# Neural-network predictions for known or invented materials (not simulated directly)

According to ML-r²SCAN+rVV10 with HSE06 band edges, a film of Nb(110) on LaPO4(010) (monazite type) has a φBn of 2.8 eV. At the ML-r²SCAN+rVV10 with HSE06 band edges level, Sr(111) on AlF3(10−10) (rhombohedral trifluoride structure) shows a φBn of 2.2 eV. According to ML-r²SCAN+rVV10 with HSE06 band edges, Na(110) on Hf-ended SrHfO3(010) (orthorhombic perovskite structure) has a φBn of 0.9 eV. According to ML-r²SCAN+rVV10 with HSE06 band edges, a film of Rh(001) on SiC(11−20) (4H structure) has a φBn of 1.8 eV.